Please note that all values here are machine-learned estimates of the indicated method's results, not actual calculations or measurements. Some random noise has been added.

Going by ML-predicted HSE, the E_bind for neutral defects (positive = bound) for S_i–Li_Ge in Ge should be 1.9 eV.
For a system consisting of P on Si's site next to interstitial vanadium in diamond cubic Si (Fd-3m), the ML-predicted HSE complex binding energy (neutral pair from neutral constituents, positive means attraction) is 0.9 eV.
ML-predicted HSE | an extra boron atom between lattice sites bound to a single Bi4V defect in diamond cubic Si (Fd-3m) (remark: all defects neutral) | stepwise interstitial binding energy | about 2.3 eV
Q: What is the ML-predicted HSE Eb (energy released on pairing) for neutral defects for interstitial Ag next to interstitial S in diamond-cubic Ge (Fd-3m)? A: about 0.8 eV.
Estimated stepwise interstitial binding energy for the Pd_i defect added to the In3V cluster in diamond-cubic Ge (Fd-3m) (remark: all defects neutral) (ML-predicted HSE): about 1.85 eV.
With exchange and correlation described by ML-predicted HSE, the binding energy (positive if they attract) (between neutral defects) for Zn on Si's site next to interstitial Au in zinc-blende SiGe (F-43m, an ordered alloy) is 1.53 eV.
